formula & symmetry & functional & remark & predicted band gap [eV] \\
\hline
FeBe3In8Sn4As16 & I-4m2 & ML-HSE06 & - & 0.55 \\
Bi2MgSnO6 & R3 & ML-HSE06 & - & 4.23 \\
orthorhombic Mg$_2$InAlO$_5$ & Cmcm & ML-HSE06 & - & 4.45 \\
monoclinic Ca$_{16}$NiAs$_{32}$Pt$_7$ & P2$_1$/c & ML-HSE06 & - & 0.10 \\
tetragonal Ni$_5$Pt$_3$ & P4/mmm & ML-HSE06 & - & 0.00 \\
Bi36H20N10O10Ce2 & P21/m & ML-HSE06 & - & 0.00 \\
Ca11Si9As16 & P1 & ML-HSE06 & - & 1.28 \\
monoclinic Rb$_2$Ge$_3$O$_6$(O$_2$) & C2/m & ML-HSE06 & - & 3.70 \\
Ag2AuGe5P6 & I-42m & ML-HSE06 & - & 0.72 \\
tetragonal Ba$_4$Cu$_2$CoScO$_5$TeSeF & P4/nmm & ML-HSE06+D3 & - & 1.98 \\
orthorhombic ScCd$_6$In$_9$Se$_{21}$ & Imm2 & ML-HSE06 with spin-orbit coupling & - & 1.09 \\
monoclinic Pr$_7$InNb$_8$O$_{32}$ & C2 & ML-HSE06 & 4f levels left out & 5.14 \\
monoclinic Ba$_6$Mg$_3$PbSe$_8$S$_2$ & P2$_1$/c & ML-HSE06 & - & 2.95 \\
rhombohedral Cs$_2$KCr$_3$F$_{12}$ & R$\bar{3}$m & ML-HSE06 & - & 4.85 \\
trigonal Ca$_2$In$_2$Se$_5$ & P$\bar{3}$m1 & ML-HSE06 & - & 1.11 \\
triclinic Sr$_{12}$Zn$_6$In$_9$Ag$_2$ & P1 & ML-HSE06 & - & 0.00 \\